Calculated results with some random noise added

According to approximate HSE06, an extra, interstitial oxygen atom next to an oxygen atom at an interstitial site in α-quartz SiO2 (remark: O_i–O_i(-3) is lower with its parts further apart; O_i–O_i(-3) may not be converged) has a fixed-charge binding energy (q = -3) of -1.43 eV.